Estimates, from a fitted model

Columns: ML-estimated band gap [eV]; ML-estimated Debye temperature [K]; ML-estimated bulk modulus [GPa]
Y$_{2.85}$Ho$_{0.15}$CuSiS$_{7}$: 2.6, 333, 75
tetragonal Cu$_{12}$Si$_{17}$Co$_{8}$O$_{58}$ (P-4, No. 81): 2.8, 478, 84
ZnSb$_{0.04}$P$_{1.96}$: 2.0, 413, 64
tetragonal Cd$_{0.51}$Mn$_{0.49}$Ga$_{2}$Se$_{4}$ (I-42m, No. 121): 2.3, 226, 45.0
In$_{3}$Zn$_{2}$Sm$_{3}$S$_{11}$: 2.5, 275, 68
Bi$_{2}$In$_{2}$As$_{2}$Se$_{6}$S$_{3}$: 1.2, 194, 37.1
MoNiLa$_{2}$SO$_{5}$: 0.9, 351, 120
Pb$_{0.9}$Sn$_{0.1}$S: 0.51, 199, 50
Pb$_{5}$O$_{2}$I$_{6}$: 2.3, 106, 18.7
Bi$_{4}$BrO$_{4}$F$_{3}$: 3.2, 209, 68
Ge0.95Pb0.05O2: 4.0, 517, 126
Ba$_{3.6}$La$_{0.4}$Sb$_{3}$: 0.69, 174, 32.3
CdAg2SiSe4 (I-42m): 1.9, 185, 54
CuIn$_{0.4}$Ga$_{0.6}$S$_{1.88}$Se$_{0.12}$: 1.9, 308, 77
Y$_{0.98}$Eu$_{0.02}$PO$_{4}$: 8.5, 553, 145
Ca$_{2}$SiTe$_{4}$: 1.4, 179, 30.1
K$_{2.99}$Li$_{0.01}$CrC$_{6}$N$_{6}$: 3.8, 227, 18.5
SnK$_{2}$I$_{2}$Cl$_{8}$: 2.3, 135, 11.7
Ba$_{0.25}$Sr$_{0.75}$Te: 3.3, 195, 35.6
Ag$_{2}$Te$_{0.2}$Se$_{0.8}$: 0.25, 153, 62
Cu$_{2}$HgSn$_{0.7}$Ge$_{0.3}$S$_{4}$: 1.0, 248, 70
monoclinic AsIrSe (P2$_{1}$/c, No. 14): 1.3, 354, 170
Pt$_{3}$TiSr$_{4}$O$_{12}$: 1.9, 355, 142
NiSi$_{2}$O$_{2}$N$_{2}$: 3.5, 659, 132